Output of a DFT surrogate (not first-principles results):

With ML-r2SCAN meta-GGA, we obtain for the SnAl2BeN4 (010) surface [Pc, monoclinic] an ionization potential of 5.47 eV.
With ML-r2SCAN meta-GGA, we obtain for the (100) surface of La2PNSe4 [P21] an ionization potential of 5.51 eV.